Compound  Space group  Case  Functional  Remark  Result
melt-quenched amorphous SiO2–B2O3–P2O5 (60.1 mol% SiO2, 22.4 mol% B2O3, 17.5 mol% P2O5)  -  -  ML-DFT-r2SCAN  a learned potential made the glass  static dielectric constant 3.99
Mg(0001)/orthorhombic perovskite-structured CaTiO3(100)  -  -  ML-r2SCAN+rVV10 with HSE06 band edges  -  electron barrier -0.02 eV
(1 1 2)-oriented PtZn6 surface  Cmcm  -  ML-DFT-r2SCAN  -  work function 4.37 eV
melt-quenched amorphous Y31Se69 (at.%)  -  -  ML-r2SCAN with HSE06's shift  a learned potential made the glass; this method failed a lab check  predicted Tauc gap 2.16 eV
CoGa/SiGe(110) Schottky contact  -  -  ML-r2SCAN with HSE06 band edges  this method failed a lab check  electron barrier 0.66 eV
(0001)-oriented Ba2La2NiO12Sb2 surface  R-3  from the bulk band edges  ML-r2SCAN+U  -  ionization potential 4.92 eV
TiAlB4  P6/mmm  -  ML-DFT-r2SCAN  -  bulk modulus 221 GPa
Cl in Ag at 700 K  -  -  ML-DFT-r2SCAN  -  free energy of segregation to grain boundaries -0.48 eV